# Neural-network predictions for possibly hypothetical materials

Calculations on hexagonal Co2P [P-62m, no. 189] with ML-HSE06 yield an estimated band-gap energy of 0.00 eV. With ML-r2SCAN with HSE06's shift, we obtain for amorphous HfTaMgOx (Hf:Ta:Mg = 34:35:31) (remark: a learned potential made the glass; this method failed a lab check) an estimated optical band gap Eg from the Tauc plot of 5.03 eV.